Rough figures, taken from calculations and perturbed at random

1. silicon, nearest-neighbour configuration of an extra Si atom between lattice sites and the Sb_Si substitutional defect: approximate HSE06 binding energy for all-neutral constituents 0.59 eV
2. Nb, Ga on Nb moving with a neighbouring V_Nb, bcc: approximate r2SCAN migration barrier (in all three dimensions) 0.65 eV
3. 4H-SiC, Si vacancy beside a V_Si vacancy: approximate HSE06 (remark: v_Si–v_Si(-4) can rearrange into a lower defect; v_Si–v_Si(-4) may not be converged; v_Si can rearrange into a lower defect) complex binding energy for total charge -4 -1.6 eV
4. α-Al2O3, nearest-neighbor pair of a H_i interstitial and lanthanum in place of one aluminum atom: approximate HSE06 binding energy (positive if they attract) (La_Al(+1) + H_i(+1) → La_Al–H_i(+2)) 0.46 eV
5. monoclinic ZrO2 [P21/c], nearest-neighbor pair of Si substituting for Zr and N at an O site: approximate HSE06 (remark: N_O–Si_Zr(+4) has rearranged away from the named sites) transition level above valence band (+4/+3) 1.61 eV
6. hexagonal GaN, Mn-on-Ga substitution next to P substituting for N: approximate HSE06 depth of the +1/0 level below the CBM 1.67 eV
7. baddeleyite-type HfO2, C in place of one O atom next to F replacing an O atom: approximate HSE06 (remark: C_O–F_O(+5) may not be converged) +5/+4 level relative to the VBM 2.27 eV
8. α-quartz SiO2 [P3221], complex of Ge on the Si sublattice and Ga occupying one Si site at nearest-neighbour separation: approximate HSE06 binding energy evaluated at the valence band's top 0.27 eV
9. HfZrO4 [Pc], first-neighbour pair formed by an empty O lattice site and substitutional Y on the Hf site, an ordered alloy: approximate HSE06 charge transition level (0/-1) below the conduction band minimum 1.08 eV
10. TiO2, Zr_i(+4), rutile: approximate r2SCAN (remark: In r2SCAN a form with the displaced host atom further from the guest, or the host further rearranged, lies up to 0.5 eV below the lowest compact form) migration barrier (along [0 0 1]) 0.5 eV
11. In2O3 [Ia-3], arsenic migration by the interstitial mechanism, bixbyite, charge +5: approximate HSE06 (remark: r2SCAN's barrier changed by -0.31 eV from the smaller supercell to the larger, so it may not be converged in the cell's size; In r2SCAN a form with the displaced host atom further from the guest, or the host further rearranged, lies up to 0.2 eV below the lowest compact form) long-range migration barrier (in all three dimensions) 0.99 eV
12. Si2N2O [Cmc21], first-neighbour pair formed by the O-on-N substitution and substitutional C on the N site: approximate HSE06 (remark: C_N–O_N(0) has rearranged away from the named sites) transition level above valence band (0/-2) 5.83 eV
13. cubic Y2O3 [Ia-3], vacancy of Y next to interstitial H: approximate HSE06 energy released by the reaction v_Y(-3) + H_i(-1) → v_Y–H_i(-4) -1.23 eV
14. zinc-blende GaAs [F-43m], Ga occupying one As site paired with one Ga atom in place of a host As atom at nearest-neighbour distance: approximate HSE06 energy released by the reaction Ga_As(0) + Ga_As(0) → Ga_As–Ga_As(0) 0.46 eV
15. wurtzite AlN [P63mc], S replacing a N atom next to Zn replacing an Al atom: approximate HSE06 binding energy, neutral complex from neutral partners 5.14 eV
16. β-Ga2O3, P interstitial [+3]: approximate r2SCAN kinetic barrier to long-range diffusion (along [0 1 0]) 2 eV